cubic LaPd3 (110)/tetragonal tellurium dioxide (100) stack
functional: ML-r2SCAN+rVV10
remark: this method failed a lab check
W_sep: 2.1 J m⁻²